# Output of a DFT surrogate (not simulated directly)

| formula | space group | case | theory | remark | result |
|---|---|---|---|---|---|
| BP(111)B [F-43m] on an In2O3(110) [Ia-3] substrate | - | - | ML-r2SCAN+rVV10 with HSE06 band edges | - | valence band offset ΔEv (positive if lower in the substrate) 2.67 eV |
| TeSeO4 | Cc, monoclinic | vanadium incorporated on the tellurium sublattice, under the most favorable growth conditions for the defect | ML-r2SCAN with HSE06 band edges | further charges may be stable | formation energy (EF = Eg/2) 1.49 eV |
| Cs3Rb3SBr4 | P4/mnc, tetragonal | - | ML-r2SCAN and r2SCAN+rVV10 | - | electronic contribution to the dielectric constant 2.70 |
| YV6Sn4 (01-15) | R-3m, rhombohedral | - | ML-r2SCAN | - | DFT-r2SCAN adsorption energy of atomic fluorine -2.52 eV |